Learned estimates of DFT results for known or invented materials (not simulated directly):

Calculations on SrNbCu2Na2 (P-3m1) with ML-DFT (r2SCAN) yield a heat of formation of 0.18 eV/atom.
With ML-DFT (r2SCAN), we obtain for non-crystalline Si0.51Sc0.24Ta0.25O2.005 (remark: a learned potential made the glass) an E_form of -3.08 eV/atom.
Calculations on amorphous Hf37Zr32Si19Al12 oxynitride with 23% N with ML-r2SCAN with HSE06's shift (remark: a learned potential made the glass; this method failed a lab check) yield a predicted E_g (Tauc) of 3.93 eV.
Calculations on the ScPd3/InP(001) metal-semiconductor junction with ML-DFT (r2SCAN) yield an energy per unit interface area of 0.21 J/m^2.